Estimated by a model fitted to DFT

[ML-r2SCAN+rVV10] TbAs(100) (Fm-3m) with a ScPt3(110) (Pm-3m) overlayer: W_sep = 2.8 J m-2
[ML-r2SCAN+rVV10] ZnTe(110) (F-43m) with a ScB12(110) (Fm-3m) overlayer (remark: this method failed a lab check: work of separation): W_sep = 1.4 J m-2
[ML-r2SCAN+rVV10] V(110) (Im-3m) with a Ta2Ni(110) (I4/mcm) overlayer: W_sep = 5.2 J m-2
[ML-r2SCAN+rVV10] Li2S(111) (Fm-3m) with a PdSi(101) (Pnma) overlayer (remark: this method failed a lab check: work of separation): W_sep = 0.6 J m-2
[ML-r2SCAN+rVV10] K2Te(110) (Fm-3m) with a WN(0001) (P-6m2) overlayer (remark: this method failed a lab check: work of separation): W_sep = 1.3 J m-2
[ML-r2SCAN+rVV10] P63/mmc Pt2Si3(0001) on Pm-3m Pd3Sn(100): W_sep = 3.6 J m-2
[ML-r2SCAN+rVV10] Cu(001) in contact with Na2O(110) (antifluorite type) (remark: this method failed a lab check: a work of adhesion's change between two substrates): W_sep = 1.1 J m-2
[ML-r2SCAN+rVV10] Pb(111) on Si3N4(10−10) (α-silicon nitride structure) (remark: this method failed its lab check): W_sep = 1.2 J m-2
[ML-r2SCAN+rVV10] P4/mmm NbRu(101) on P-6m2 TaN(10-10): W_sep = 3.4 J m-2
[ML-r2SCAN+rVV10] Ni(111) in contact with Al-terminated AlB2(0001) (aluminium diboride type) (remark: this method has passed no lab check, and failed one on pairs that react): W_sep = 4.8 J m-2
[ML-r2SCAN+rVV10] P4/mmm TiAl(001) on Pnma SrHfO3(010) (remark: this method failed a lab check: work of separation): W_sep = 2.7 J m-2
[ML-r2SCAN+rVV10] K(110) in contact with NbC(110) (rock salt type) (remark: this method has passed no lab check, and failed one on pairs that react): W_sep = 1.1 J m-2
[ML-r2SCAN+rVV10] CaSe(100) (Fm-3m) with an AlO2H(100) (Pnma) overlayer: W_sep = 0.7 J m-2
[ML-r2SCAN+rVV10] Pm-3m VRh3(100) on I4/mcm Ba3SiO5(001) (remark: this method failed a lab check: work of separation): W_sep = 1.6 J m-2
[ML-r2SCAN+rVV10] W2B(211) (I4/mcm) with a Cr(110) (Im-3m) overlayer: W_sep = 4.8 J m-2
[ML-r2SCAN+rVV10] BaHI(001) (P4/nmm) with an Ir3Si(001) (I4/mcm) overlayer (remark: this method failed a lab check: work of separation): W_sep = 0.8 J m-2
[ML-r2SCAN+rVV10] AgInS2(110) (I-42d) with a Hf5Al3N(10-10) (P63/mcm) overlayer (remark: this method failed a lab check: work of separation): W_sep = 2.3 J m-2
[ML-r2SCAN+rVV10] TiAl(001) (P4/mmm) with a LuMg(100) (Pm-3m) overlayer: W_sep = 2.8 J m-2
[ML-r2SCAN+rVV10] BP(111)B (F-43m) with a MoSe2(0001) (P63/mmc) overlayer: W_sep = 0.4 J m-2
[ML-r2SCAN+rVV10] Cu2GeSe3(010) (Cc) with an AuSn(10-11) (P63/mmc) overlayer (remark: this method failed a lab check: work of separation): W_sep = 1 J m-2
[ML-r2SCAN+rVV10] Rh(001) in contact with CoSi(001) (FeSi type) (remark: this method has passed no lab check, and failed one on pairs that react): W_sep = 4.4 J m-2
[ML-r2SCAN+rVV10] Pr(0001) (P63/mmc) with a Cr(100) (Im-3m) overlayer: W_sep = 2.3 J m-2
[ML-r2SCAN+rVV10] Ge2As2Te5(0001) (P-3m1) with a Cu3Al(021) (Pmmn) overlayer (remark: this method failed a lab check: work of separation): W_sep = 1 J m-2
[ML-r2SCAN+rVV10] TiSb2(112) (I4/mcm) with a CrSb(0001) (P63/mmc) overlayer: W_sep = 2 J m-2
[ML-r2SCAN+rVV10] SrPd5(10-10) (P6/mmm) with an Al(100) (Fm-3m) overlayer: W_sep = 4.1 J m-2
[ML-r2SCAN+rVV10] Pt(001) in contact with VN(110) (rock salt type) (remark: this method has passed no lab check, and failed one on pairs that react): W_sep = 3.5 J m-2
[ML-r2SCAN+rVV10] NiSi(111) (Pnma) with a NbSb2(001) (C2/m) overlayer: W_sep = 3.1 J m-2
[ML-r2SCAN+rVV10] ZrO2(100) (Pca21) with a BaTiF6(01-12) (R-3m) overlayer: W_sep = 1.3 J m-2
[ML-r2SCAN+rVV10] Na2PtO2(010) (Immm) with a GaSe(0001) (P-6m2) overlayer: W_sep = 0.5 J m-2
[ML-r2SCAN+rVV10] Nb3Au(100) (Pm-3n) with a MoGe2(101) (Pnma) overlayer: W_sep = 3.9 J m-2
[ML-r2SCAN+rVV10] In(001) (I4/mmm) with a Hf5Te4(100) (I4/m) overlayer: W_sep = 1.1 J m-2
[ML-r2SCAN+rVV10] WSi2(110) (I4/mmm) with a Cu3Al(100) (Pmmn) overlayer: W_sep = 3.6 J m-2